ML-DFT (r2SCAN) gives Zr3Co2AgGe4Rh3 (P-421m) a D(EF) of 0.414 per eV per atom.
ML-DFT (r2SCAN) gives amorphous Ni52B44Hf4 (remark: a learned potential made the glass) an average coordination number of 11.1.
ML-DFT (r2SCAN) gives SnZnTeO6 (P-31c) a predicted smallest direct gap including spin–orbit coupling (SOC) of 2.08 eV.
ML-r2SCAN+rVV10 gives CsLaSe2 (R-3m) a hole eff. mass (ab plane) of 0.84 m_0.